Estimated by a model fitted to DFT

P63/mmc Zr(10-11) on Pm-3m LaZn(100) was studied in ML-estimated r2SCAN+rVV10, where its separation work equals 2.8 J/m². the CuZn (110)/CaZrO3 (001) interface was studied in ML-estimated r2SCAN+rVV10 (remark: this method failed a lab check: a work of adhesion's change between two substrates), where its ideal work of separation (W_sep) equals 1 J/m². Within ML-estimated r2SCAN+rVV10, Pnma IrSi(101) on Fd-3m Si(100) (remark: this method failed a lab check: work of separation) is found to have a separation work of 2.7 J/m². Within ML-estimated r2SCAN+rVV10, cubic TaIr3 (100) deposited on hexagonal WN (10-12) is found to have a separation work of 6.1 J/m². Within ML-estimated r2SCAN+rVV10, Ga(010) on MgCO3(10−14) (calcite structure) (remark: this method failed a lab check: a work of adhesion's change between two substrates) is found to have an ideal work of separation (W_sep) of 0.3 J/m². Within ML-estimated r2SCAN+rVV10, Cmcm MgTi2O5(110) on R-3c AlF3(01-12) is found to have a separation work of 1.1 J/m². hexagonal YSi2 (10-11) deposited on hexagonal NbSi2 (10-11) was studied in ML-estimated r2SCAN+rVV10, where its separation work equals 2.2 J/m². Within ML-estimated r2SCAN+rVV10, P-3m1 CaMg2As2(10-11) on R-3m Cs2O(10-14) is found to have a separation work of 1.1 J/m². Within ML-estimated r2SCAN+rVV10, P42/mnm MoO2(100) on C2/m As2Te3(001) (remark: this method failed a lab check: work of separation) is found to have a separation work of 0.3 J/m². TiSi2 (010) (Cmcm) deposited on face-centered cubic Pt (110) was studied in ML-estimated r2SCAN+rVV10, where its separation work equals 4.9 J/m². Within ML-estimated r2SCAN+rVV10, FeB-type TiB (001) deposited on hexagonal LaGa2 (0001) is found to have a separation work of 3.1 J/m². Within ML-estimated r2SCAN+rVV10, CsCl-type TiTc (100) deposited on monoclinic Ni3Sn4 (001) is found to have a separation work of 3.3 J/m². Within ML-estimated r2SCAN+rVV10, trigonal CaMg2N2 (10-11) deposited on monoclinic HgCdO2 (11-1) is found to have a separation work of 1.6 J/m². Within ML-estimated r2SCAN+rVV10, Pm-3m RuAl(110) on I4/mcm Ta5Si3(110) is found to have a separation work of 4.6 J/m². R-3m PtTe(0001) on P4/mmm NbRu(110) was studied in ML-estimated r2SCAN+rVV10, where its separation work equals 2.4 J/m². Within ML-estimated r2SCAN+rVV10, hexagonal Ho (0001) deposited on α-Ti2Se (110) is found to have a separation work of 3 J/m².